Ti<sub>3</sub>TaC<sub>4</sub> (No. 221) was studied in ML-r2SCAN, where its cohesive energy of the solid equals 7.51 eV per atom.
Within ML-r2SCAN, NiAg<sub>2</sub>Au<sub>4</sub> (No. 139) is found to have a cohesive energy of the solid of 3.42 eV per atom.